These calculated values have been blurred a little, so none is exact

Crystal, Symmetry, System, Method, Result
Si (silicon), -, P_Si-P_Si pair, approximate HSE06, transition level below conduction band (+1/0) 0.92 eV
alpha-alumina, -, C_Al-Y_Al pair, approximate HSE06, transition level below conduction band (+1/0) 3.06 eV
BN (boron nitride), F-43m, Mg_B-Mg_B pair, approximate HSE06, transition level below conduction band (0/-1) 5.62 eV
monoclinic HfO2, P21/c, Lu on Hf's site next to Ti on Hf's site, approximate HSE06, transition level below conduction band (+2/+1) 5.46 eV